Estimates for ideal, clean interfaces

With ML-estimated r²SCAN+rVV10, we obtain for orthorhombic perovskite SrNbO3(101) on top of B2 ThTe(100) a work of separation of 3.25 J/m².
Calculations on tetragonal TiAl3(112) on top of orthorhombic Ir2Si(010) with ML-estimated r²SCAN+rVV10 yield a work of separation of 4.45 J/m².
With ML-estimated r²SCAN+rVV10, we obtain for CuAu-I-type MnPt(001) on top of orthorhombic OsP2(101) (remark: this method failed a lab check: work of separation) a work of separation of 3.46 J/m².
With ML-estimated r²SCAN+rVV10, we obtain for hexagonal Zr5Si3(10-11) on top of trigonal SnS2(0001) (remark: this method failed a lab check: work of separation) a work of separation of 3.16 J/m².
Calculations on I4/mmm In(110) on Fd-3m HfW2(111) with ML-estimated r²SCAN+rVV10 yield a work of separation of 3.73 J/m².
With ML-estimated r²SCAN+rVV10, we obtain for WC-type ZrTe(10-11) on top of orthorhombic Ni2Si(001) a work of separation of 3.11 J/m².
With ML-estimated r²SCAN+rVV10, we obtain for rhombohedral LiCoO2(0001) on top of cubic HfO2(110) a work of separation of 1.85 J/m².
Calculations on Y(0001) deposited on Ti-terminated Ti5Si3(10−11) with ML-estimated r²SCAN+rVV10 (remark: this method has passed no lab check, and failed one on pairs that react) yield a work of separation of 2.84 J/m².
With ML-estimated r²SCAN+rVV10, we obtain for R-3m B13C2(0001) on Fm-3m AgBr(100) (remark: this method failed a lab check: work of separation) a work of separation of 1.27 J/m².
With ML-estimated r²SCAN+rVV10, we obtain for hexagonal Ti2GaC(0001) on top of CrSi2-type TaGe2(10-10) a work of separation of 3.93 J/m².
With ML-estimated r²SCAN+rVV10, we obtain for tetragonal TiAl(101) on top of ferroelectric orthorhombic HfO2(100) (remark: this method failed a lab check: work of separation) a work of separation of 1.96 J/m².
Calculations on hexagonal CuS(0001) on top of orthorhombic AuSn4(010) with ML-estimated r²SCAN+rVV10 yield a work of separation of 0.87 J/m².
With ML-estimated r²SCAN+rVV10, we obtain for cubic K2PdCl6(111) on top of cubic Si(111) a work of separation of 1.61 J/m².
Calculations on cubic LaNi2(110) on top of t-ZrO2(100) with ML-estimated r²SCAN+rVV10 (remark: this method failed a lab check: work of separation) yield a work of separation of 1.95 J/m².
With ML-estimated r²SCAN+rVV10, we obtain for Fd-3m ZrW2(100) on Fd-3m LaRh2(100) a work of separation of 5.34 J/m².
Calculations on Im-3m Nb(111) on Im-3m Li(110) with ML-estimated r²SCAN+rVV10 yield a work of separation of 1.97 J/m².